Machine-learning estimates for possibly hypothetical materials (not calculations):

Calculations on In0.625Al0.375P/In0.375Al0.625As on GaAs(001) with ML-HSE06+SOC (remark: this method failed a lab check) yield a valence band step from the second layer to the first layer of -0.44 eV. With ML-r2SCAN meta-GGA, we obtain for hexagonal Pd7Ga4 in P-6m2, hexagonal a plasma energy ħω_p of 4.31 eV. With ML-r2SCAN+rVV10 with HSE06 band edges, we obtain for Fm-3m HoAs(100) on R-3m KBiS2(10-14) (remark: this method failed a lab check; 4f levels left out) an n-type SBH of 0.01 eV. Calculations on 61SiO2–39HfO2 glass (mol%) with ML-r2SCAN+rVV10 (remark: a learned potential made the glass) yield a Young's modulus of 80 GPa. Calculations on triclinic KYSi3O8 in P-1, triclinic with ML-HSE06 hybrid DFT yield a high-frequency relative permittivity of 2.57. With ML-r2SCAN meta-GGA, we obtain for triclinic Li3CuNb4O12 in P1, triclinic (at 300 K) a κL (isotopically pure) of 2.66 W/mK. Calculations on Al38Ga14Se36Ta12 glass with ML-r2SCAN+rVV10 (remark: a learned potential made the glass) yield a formation energy per atom of -0.64 eV/atom. With ML-GW (G0W0@r2SCAN), we obtain for SiPSb3 in R-3 a predicted energy gap of 0.73 eV. Calculations on a monoclinic Zr9Re3Ru4Rh2(10-1) slab in P2/m, monoclinic with ML-DFT (PBEsol) yield an electron work function of 3.83 eV. Calculations on the interface of KTa0.25Nb0.75O3 with Sr0.5Ca0.5HfO3 on Ba0.5Pb0.5HfO3(001) with an ML model of a dielectric-dependent hybrid+SOC (remark: this method failed a lab check) yield a conduction band step from the first layer to the second layer of 2.92 eV. With ML-r2SCAN+rVV10, we obtain for monolayer SnSe on Pt3Sn(111) a rigid work of separation of 1.59 J m⁻². With ML-r2SCAN meta-GGA, we obtain for a monoclinic Ba3Eu3Al2N6(001) slab in C2, monoclinic a r²SCAN adsorption energy of OH of -2.21 eV. Calculations on InSe monolayer supported on Td-MoTe2 with ML-r2SCAN+rVV10 with HSE06 band edges (remark: this method failed a lab check) yield an n-type SBH of 0.73 eV. With ML-r2SCAN meta-GGA, we obtain for LaMgAg in P-62m a bulk elastic modulus of 50.4 GPa. With ML-r2SCAN+rVV10, we obtain for P63/mmc Mo2GaC(0001) on Pca21 HfO2(110) (remark: this method failed a lab check) an interfacial work of separation of 2.29 J m⁻². Calculations on HfFeRh2 in Fm-3m with ML-r2SCAN meta-GGA yield a bulk elastic modulus of 199 GPa. Calculations on orthorhombic SrIrO3 in Pnma, orthorhombic with ML-HSE06 hybrid DFT yield a predicted energy gap of 0.09 eV. With ML-r2SCAN+U, we obtain for the (010) surface of CrO(PO4) in Cc a surface energy γ of 0.88 J m⁻². Calculations on BaF2(111) [Fm-3m] on Cs2PtCl6(111) [Fm-3m] with ML-r2SCAN+rVV10 with HSE06 band edges yield a valence band step from the substrate to the film of -1.47 eV. With ML-r2SCAN with HSE06's shift, we obtain for Al0.6Si0.34Hf0.06O1.389N0.208 glass (remark: a learned potential made the glass; this method failed a lab check) a predicted Tauc band gap of 5.47 eV. With ML-r2SCAN meta-GGA, we obtain for MgCaGa4O8 in Imm2 a shear modulus μ of 53 GPa. Calculations on the (121) surface of KBaRh3PtBi4 in P-1 with ML-r2SCAN meta-GGA yield a surface energy γ of 0.61 J m⁻². With ML-r2SCAN with HSE06's shift, we obtain for Al0.76Sn0.16Si0.08O1.478N0.094 glass (remark: a learned potential made the glass; this method failed a lab check) a predicted Tauc band gap of 4.06 eV. With ML-r2SCAN+rVV10, we obtain for orthorhombic NaBe2AlS4 in Pmn21, orthorhombic (temperature: 300) a Tr(κL)/3 of the isotopically pure material at 300 K (BTE, r2SCAN functional) of 8.2 W/mK. With ML-r2SCAN with hybrid band edges, we obtain for GaN covered by Pr0.8Hf0.2O1.6 (remark: a learned potential made the glass; this method failed a lab check; 4f levels left out) a conduction band step from the semiconductor to the insulator of 1.60 eV. With ML-r2SCAN+rVV10, we obtain for SnS2 monolayer supported on Ni(110) a rigid work of separation of 5.16 J m⁻². With ML-r2SCAN meta-GGA, we obtain for BaMgH4 in Cmc21 a hole effective mass mp* of 1.03 m_e. With ML-r2SCAN meta-GGA, we obtain for monoclinic Nb2VSi2Mo in C2/m, monoclinic a predicted energy gap of 0.00 eV. With ML-HSE06 hybrid DFT, we obtain for Al on the S site in trigonal Al2S3 (aluminum sulfide) in P321, trigonal (remark: further charges may be stable) a (0/-) level relative to the valence band maximum of 2.65 eV. Calculations on a triclinic Yb2Te5O13(100) slab in P-1, triclinic (from the bulk band edges) with ML-HSE06 hybrid DFT yield a VBM depth below vacuum of 6.83 eV. With ML-r2SCAN meta-GGA, we obtain for Zr28Hf45Nb27 glass (remark: a learned potential made the glass; the modulus is about 15% above a fully relaxed glass's) a Young's modulus of 76 GPa. With ML-r2SCAN+U, we obtain for Ba2NiTe4O10Cl2 in P-1 a formation energy of -1.77 eV/atom.